Estimated by a model fitted to DFT

{"formula": "Ta2Si(101)/ScTaO4(010) stack", "xc": "ML-estimated r2SCAN+rVV10", "remark": "this method failed a lab check: work of separation", "interfacial work of separation [J/m²]": 1.4}
{"formula": "Lu(0001)/NiSb(10-11) stack", "xc": "ML-estimated r2SCAN+rVV10", "interfacial work of separation [J/m²]": 3.6}
{"formula": "K2O(110)/BaBiO3(010) stack", "xc": "ML-estimated r2SCAN+rVV10", "interfacial work of separation [J/m²]": 0.69}
{"formula": "CuAu(101) on top of YB-terminated YB2(11−21)", "xc": "ML-estimated r2SCAN+rVV10", "remark": "this method has passed no lab check, and failed one on pairs that react", "interfacial work of separation [J/m²]": 2.51}
{"formula": "PtSb(10-10)/SrMoO4(101) stack", "xc": "ML-estimated r2SCAN+rVV10", "remark": "this method failed a lab check: work of separation", "interfacial work of separation [J/m²]": 0.32}
{"formula": "Co2B(101)/ScGe(010) stack", "xc": "ML-estimated r2SCAN+rVV10", "interfacial work of separation [J/m²]": 3.39}
{"formula": "P21/c Pd7Se2(001) on I4/mmm HfH2(101)", "xc": "ML-estimated r2SCAN+rVV10", "interfacial work of separation [J/m²]": 2.62}
{"formula": "K(110) on top of C-terminated Ti3AlC(001)", "xc": "ML-estimated r2SCAN+rVV10", "remark": "this method has passed no lab check, and failed one on pairs that react", "interfacial work of separation [J/m²]": 0.72}
{"formula": "Fe(110)/LaZn5(11-21) stack", "xc": "ML-estimated r2SCAN+rVV10", "interfacial work of separation [J/m²]": 3.15}
{"formula": "Pd2Si(10-10)/LuN(100) stack", "xc": "ML-estimated r2SCAN+rVV10", "remark": "this method failed a lab check: work of separation", "interfacial work of separation [J/m²]": 2.45}
{"formula": "Pm-3m YZn(110) on Immm K2PtS2(011)", "xc": "ML-estimated r2SCAN+rVV10", "remark": "this method failed a lab check: work of separation", "interfacial work of separation [J/m²]": 0.9}
{"formula": "Fm-3m ZrN(100) on Pnma TiSi(210)", "xc": "ML-estimated r2SCAN+rVV10", "interfacial work of separation [J/m²]": 1.74}
{"formula": "I4/mcm Ta2Si(112) on Fm-3m Ag(111)", "xc": "ML-estimated r2SCAN+rVV10", "interfacial work of separation [J/m²]": 2.65}
{"formula": "Fe2B(001)/IrO2(110) stack", "xc": "ML-estimated r2SCAN+rVV10", "interfacial work of separation [J/m²]": 3.42}
{"formula": "P6/mmm TaB2(10-11) on P63/mmc ScAl3C3(0001)", "xc": "ML-estimated r2SCAN+rVV10", "remark": "this method failed a lab check: work of separation", "interfacial work of separation [J/m²]": 1.6}
{"formula": "Ta(110) on NbSi2(0001) (C40 structure)", "xc": "ML-estimated r2SCAN+rVV10", "remark": "this method has passed no lab check, and failed one on pairs that react", "interfacial work of separation [J/m²]": 4.97}
{"formula": "Ti2C(100)/tetragonal GeO2(100) stack", "xc": "ML-estimated r2SCAN+rVV10", "remark": "this method failed a lab check: work of separation", "interfacial work of separation [J/m²]": 3.1}
{"formula": "Sm2O2S(0001)/trigonal La2O3(0001) stack", "xc": "ML-estimated r2SCAN+rVV10", "interfacial work of separation [J/m²]": 2.15}
{"formula": "BaAg5(0001)/Al4C3(0001) stack", "xc": "ML-estimated r2SCAN+rVV10", "remark": "this method failed a lab check: work of separation", "interfacial work of separation [J/m²]": 1.27}
{"formula": "CsCuO(100)/Mg2SiO4(010) stack", "xc": "ML-estimated r2SCAN+rVV10", "interfacial work of separation [J/m²]": 1.33}
{"formula": "PrB6(111)/TaO2(100) stack", "xc": "ML-estimated r2SCAN+rVV10", "interfacial work of separation [J/m²]": 1.6}
{"formula": "InS(100)/SmSF(001) stack", "xc": "ML-estimated r2SCAN+rVV10", "interfacial work of separation [J/m²]": 0.36}
{"formula": "ScPt(110)/TiIr3(110) stack", "xc": "ML-estimated r2SCAN+rVV10", "interfacial work of separation [J/m²]": 4.34}
{"formula": "P213 RhSi(111) on P4/mbm Nb3B2(110)", "xc": "ML-estimated r2SCAN+rVV10", "interfacial work of separation [J/m²]": 4.6}
{"formula": "Ce(111) on top of HfGeO4(001)", "xc": "ML-estimated r2SCAN+rVV10", "remark": "this method failed a lab check: a work of adhesion's change between two substrates", "interfacial work of separation [J/m²]": 2.78}
{"formula": "MgB2(10-10)/CaPtO3(001) stack", "xc": "ML-estimated r2SCAN+rVV10", "remark": "this method failed a lab check: work of separation", "interfacial work of separation [J/m²]": 2.26}
{"formula": "Re(10-10)/Sb2Te(0001) stack", "xc": "ML-estimated r2SCAN+rVV10", "interfacial work of separation [J/m²]": 2.11}
{"formula": "TaRu(110)/CuAu(001) stack", "xc": "ML-estimated r2SCAN+rVV10", "interfacial work of separation [J/m²]": 3.97}
{"formula": "NdPt2(100)/ScRh3(100) stack", "xc": "ML-estimated r2SCAN+rVV10", "interfacial work of separation [J/m²]": 4.07}
{"formula": "R-3m PtTe(0001) on P4/mmm K2PtCl4(201)", "xc": "ML-estimated r2SCAN+rVV10", "remark": "this method failed a lab check: work of separation", "interfacial work of separation [J/m²]": 0.2}
{"formula": "ScTe(10-13)/SrZn2P2(0001) stack", "xc": "ML-estimated r2SCAN+rVV10", "remark": "this method failed a lab check: work of separation", "interfacial work of separation [J/m²]": 1.31}
{"formula": "SrZnF4(001)/TiO2(112) [I4_1/amd] stack", "xc": "ML-estimated r2SCAN+rVV10", "interfacial work of separation [J/m²]": 1.48}